Estimated by a model fitted to DFT

ML-r2SCAN+rVV10 gives P63/mmc Mg(0001) on F-43m GaAs(111)A (remark: this method failed a lab check: work of separation) an interface separation energy of 1.09 J/m².

ML-r2SCAN+rVV10 gives Pd(001) on ZnF2(100) (rutile structure) (remark: this method has passed no lab check, and failed one on pairs that react) a work of interfacial separation per unit area of 0.61 J/m².